Estimated by a model fitted to DFT

PrHg(111) grown on Li3Sb(111) was studied in surrogate r2SCAN+rVV10 (remark: this method failed a lab check: work of separation), where its interfacial work of separation equals 1.2 J/m2.